We used a machine-learned model to estimate what the named method would give for every value below; these are not calculations or measurements. Some random noise has been added.

The table lists the ML-HSE06 capture energy (drop in energy on adding one neutral interstitial to the neutral cluster) for the Zr interstitial trapped by a single N2V defect in Si (Fd-3m) as 3.6 eV.
Note on the Na_Ge substitutional defect in the first coordination shell of the F_Ge substitutional defect in SiGe, ordered as zinc blende (the real alloy is random): neutral binding energy (referenced to the two isolated neutral defects, positive if pairing is favoured) with ML-HSE06 is 2.88 eV.
Entry for substitutional Co with the C_i defect as its nearest neighbour in silicon: ML-HSE06 neutral binding energy (referenced to the two isolated neutral defects, positive if pairing is favoured) = about 2.0 eV.
For reference, the ML-HSE06 binding energy (cost of moving the two defects far apart, all species neutral) for substitutional Ba next to the P-on-Si substitution in silicon is 2.0 eV.
The ML-HSE06 data give the pair binding strength (energy by which the neutral pair lies below its separate neutral constituents) for the Ag_i defect and the Se_Ge substitutional defect on neighbouring sites in Ge as 0.8 eV.
The table lists the ML-HSE06 pair binding strength (energy by which the neutral pair lies below its separate neutral constituents) for the first-neighbour pair formed by Ni at a site normally held by Si and Ba on the Si sublattice in Si as 1.5 eV.
For the Co interstitial trapped by a vacancy decorated with two Se on adjacent substitutional sites in Si (Fd-3m) (remark: all defects neutral), the stepwise interstitial binding energy at the ML-HSE06 level of theory is about 2.3 eV.
The ML-HSE06 functional places the pairwise binding energy for one B atom in an interstitial position immediately neighbouring Ca substituting for Ge in Ge (Fd-3m) (remark: all defects neutral) at 3.5 eV.
ML-HSE06 binding energy (separated minus paired, all defects neutral) for the first-neighbour pair formed by Li occupying one Si site and Mg occupying one Ge site in SiGe: 1.9 eV.
According to ML-HSE06, the complex binding energy (sum of the two neutral formation energies minus that of the neutral pair) for a single Nb atom replacing Ge and the Br_Ge substitutional defect side by side in germanium equals about 1.9 eV.
This section concerns the dopant-decorated vacancy P2BiV in Ge (Fd-3m) (remark: all defects neutral), whose overall binding energy in ML-HSE06 is 4.47 eV.
Turning to the nearest-neighbour configuration of the Ni-on-Si substitution and the B interstitial in silicon, the ML-HSE06 binding energy (cost of moving the two defects far apart, all species neutral) amounts to 3.7 eV.
The entry for the first-neighbour pair formed by Hf substituting for Si and Hf at a site normally held by Si in Si records the ML-HSE06 complex binding energy (sum of the two neutral formation energies minus that of the neutral pair) as about 1.6 eV.
With ML-HSE06, the overall cluster binding energy (all species neutral, positive when more stable than the fully separated parts) for a vacancy whose nearest neighbours include three B and one Sn in Si (Fd-3m) is 3.0 eV.
In this work, the pairing energy (isolated neutral defects minus neutral pair, positive if bound) for an interstitial Ru atom as a nearest neighbour of one Sc atom in an interstitial position in silicon at the ML-HSE06 level is 1.2 eV.
According to ML-HSE06, the neutral complex binding energy for a single Hf atom replacing Si as a nearest neighbour of P at a site normally held by Si in Si equals 0.8 eV.
